# ML estimates for possibly hypothetical materials

CoSi on amorphous HfO2 | ML-r2SCAN (remark: a learned potential made the glass; this method failed a lab check) | effective gate work function φ$_{m}$,eff: 4.1 eV
crystalline Re$_{3}$Zr on a HfO$_{2}$ substrate, with 4.5 interfacial O atoms per nm² | ML-r2SCAN (remark: a learned potential made the glass; this method failed a lab check) | effective gate work function φ$_{m}$,eff: 4.1 eV